Surrogate-model predictions

With ML-estimated r2SCAN+rVV10, we obtain for Ag(111) on LiCl(110) (rock salt structure) (remark: this method failed a lab check: a work of adhesion's change between two substrates) an interface separation energy of 0.44 J m-2. With ML-estimated r2SCAN+rVV10, we obtain for the cubic TaN(100)/Ba3SiO5(001) interface (remark: this method failed a lab check: work of separation) a work of separation per unit area of 1.41 J m-2.